SrNa₂Se₄ (#8), neutral vacant Sr site (VSr), strontium-rich environment
functional: ML-r²SCAN
defect formation enthalpy ΔH_f: 6.2 eV

CrAsSe (#29), neutral vacant Cr site (VCr), chromium-rich environment
functional: ML-r²SCAN
defect formation enthalpy ΔH_f: 3.2 eV